Rough figures, taken from calculations and perturbed at random.

For a Hf–O defect pair (Hf_Al–O_N) in wurtzite AlN (P6_3mc), approximate hybrid DFT (HSE06) gives the transition level below conduction band (+1/0) as about 1.74 eV.
Within approximate DFT (r2SCAN), the shift of the band offsets (Al0.25Ga0.75As less GaAs) for Al- or Ga-site B at the Al0.25Ga0.75As-on-GaAs(001) interface (1.56×10¹⁴ cm⁻²) comes to about -0.02 eV.
The approximate hybrid DFT (HSE06) number for the binding energy (positive if they attract) (between neutral defects) of Al on Si's site next to Ge on Si's site in 4H-SiC (P63mc) is 0.29 eV.
Modelling Fm-3m BaO(100) on F-43m BP(100) with approximate r2SCAN+rVV10, one finds that the work of separation is 2.01 J/m².
When a Mg–Ti defect pair (Mg_Zr–Ti_Zr) in baddeleyite (ZrO2) is treated with approximate hybrid DFT (HSE06), the binding energy (positive if they attract) (Fermi level at the conduction band's bottom) is -0.04 eV.
The table lists the approximate DFT (r2SCAN) migration barrier (in all three dimensions) for Ga migration by the interstitial mechanism in SiC (F-43m, 3C, charge +3) as 2.85 eV.
Based on approximate hybrid DFT (HSE06), the top of the highest hop in which the guest moves for migration of the B_In–V_In pair in In2O3 (Ia-3, bixbyite, 3- charge state) is estimated at 1.61 eV.
In this work, the migration barrier (in all three dimensions) for interstitial Sb diffusion in BN (F-43m, zinc-blende, 3+ charge state) (remark: r2SCAN's barrier changed by -0.38 eV from the smaller supercell to the larger, so it may not be converged in the cell's size) at the approximate DFT (r2SCAN) level is 6.45 eV.
In the case of Si0.96875Sn0.03125/Si0.46875Ge0.53125 on Si0.5Ge0.5(001), the electron barrier from the first layer into the second from approximate HSE06 with spin–orbit coupling is about 0.51 eV.
Property: hole barrier from the first layer into the second; system: the InAs/In0.8125Al0.1875As interface, coherently strained to (001)-oriented In0.8125Al0.1875As; approximate HSE06 with spin–orbit coupling value: 0.29 eV.
For a system consisting of Ga on Si's site next to interstitial O in 4H-SiC (P63mc), the approximate hybrid DFT (HSE06) transition level below conduction band (+1/0) is 2.64 eV.
Estimated metastable transition level below conduction band (+3/+2) for a B–Sc defect pair (B_C–Sc_Si) in 4H-SiC (P6_3mc) (remark: B_C–Sc_Si(+3) can rearrange into a lower defect; B_C–Sc_Si(+3) has rearranged away from the named sites; B_C–Sc_Si can rearrange into a lower defect) (approximate hybrid DFT (HSE06)): 3.08 eV.
The entry for a N–vacancy defect pair (N_O–V_O) in rhombohedral AlLaO3 records the approximate DFT (r2SCAN) lowest energy found relative to the nearest pair (charge +1, 5.37 Å apart) as 0.46 eV.
With exchange and correlation described by approximate DFT (r2SCAN), the lowest energy found relative to the nearest pair (charge -3, 4.49 Å apart) for a C–Lu defect pair (C_O–Lu_Hf) in m-HfO2 is about -0.4 eV.
For the segregation energy per defect for a Σ19(331) Rh grain boundary with S at interstitial site 1 and O at the loose substitutional site, the approximate DFT (r2SCAN) value is about -1.74 eV.
Checked the approximate PBE0 transition level above valence band (+1/0) for F on O's site next to a vacancy of O in cubic Sc2O3 (Ia-3) and got 5.40 eV.
The approximate r2SCAN+rVV10 with HSE06 band edges value of the electron barrier from the lower sheet into the upper for the PtTe2/HfSSe vdW heterojunction (remark: unreliable, as it has next to no gap) is about 0.48 eV.
